HfNiB$_{4}$ in Pbam by ML-r2SCAN → ΔH$_{f}$ -0.6 eV atom⁻¹
Pd3Se4 in C2/m by ML-r2SCAN+rVV10 → ΔH$_{f}$ -0.3 eV atom⁻¹